Estimates from a network trained on simulations for real and hypothetical materials:

formula; symmetry; case; functional; remark; result
a-Si–C–H (34 at.% Si, 36 at.% C and 30 at.% H, mass density 2.101 g cm⁻³); -; -; ML-r2SCAN+rVV10; a learned potential made the glass; Young's modulus (Y) 131 GPa
Zn28Mn10BaS39; C2/c, No. 15; -; ML-r²SCAN; -; m_e* 0.45 m0
interface of InAlP (In content 37.5%) with GaAs, pseudomorphic on AlP(001); -; -; ML-HSE06 + SOC; this method failed a lab check; barrier height for electrons going from the first layer to the second layer 0.33 eV
AgCd2GaSe4; Pm; -; ML-r²SCAN; -; estimated bandgap energy 0.00 eV
a-Si0.53Zn0.42Sn0.05O1.58; -; -; ML-r2SCAN+rVV10; a learned potential made the glass; dens. 3.58 g/cm3
monolayer HfS2/ZrSiSe; -; -; ML-r2SCAN+rVV10; -; rigid work of separation 0.25 J/m²
a-As41Ge59; -; -; ML-r2SCAN+rVV10; a learned potential made the glass; dens. 5.16 g/cm3
BiSiSbO6(10-12) slab; P-31c, No. 163; from the bulk band edges; ML-HSE; -; IP 7.62 eV
Sn2Ag6Nb3Ti2Sc4Zr3; P4/mmm, No. 123; -; ML-r²SCAN; -; estimated bandgap energy 0.00 eV
MnPtNi2O8(1 0 0) slab; Cmm2, No. 35; -; ML-r²SCAN; -; surface energy per unit area 1.13 J/m²
ordered In1.5Ga0.5O3; R-3, No. 148; Cl at the O position; ML-r2SCAN with HSE06 band edges; further charges may be stable; (+1/0) level relative to the valence band maximum 2.94 eV
Ta3TiFe4SiB9Ir; F-43m, No. 216; -; ML-r²SCAN; -; shear modulus μ 166 GPa